crystal & theory & result \\
\hline
CaWO₄ (001) on ScAlN₂ (100) [wurtzite (11-20)] & ML-r2SCAN+rVV10 with HSE06 band edges & barrier height for electrons going from ScAlN₂ to CaWO₄ -1.2 eV \\
ferroelectric orthorhombic HfO₂ (100) on BaO (100) & ML-r2SCAN+rVV10 with HSE06 band edges & barrier height for electrons going from BaO to HfO₂ 1.4 eV \\
ScAlN₂ (100) [wurtzite (11-20)] on BaTe₃ (101) & ML-r2SCAN+rVV10 with HSE06 band edges & barrier height for electrons going from BaTe₃ to ScAlN₂ 2.0 eV \\
F-43m TiNiSn(100) on Pnma BaI2(001) & ML-r2SCAN+rVV10 with HSE06 band edges & barrier height for electrons going from BaI₂ to TiNiSn -1.0 eV \\
cubic CdS (110) on LiZnN (110) & ML-r2SCAN+rVV10 with HSE06 band edges & barrier height for electrons going from LiZnN to CdS -0.7 eV \\
SrSe (100) on BP (100) & ML-r2SCAN+rVV10 with HSE06 band edges & barrier height for electrons going from BP to SrSe -0.2 eV \\
ZnTe (100) on Ge (111) & ML-r2SCAN+rVV10 with HSE06 band edges & barrier height for electrons going from Ge to ZnTe 0.6 eV \\
Cmce BaSiN2(010) on Fm-3m CaO(100) & ML-r2SCAN+rVV10 with HSE06 band edges & barrier height for electrons going from CaO to BaSiN₂ 0.8 eV \\